ML-r²SCAN+rVV10 gives the SSnTh(001) surface (space group No. 129) a vacuum work function of 3.52 eV.
ML-r2SCAN gives the (10-1) surface of Ba5VN5 (space group C2/m) a vacuum work function of 2.02 eV.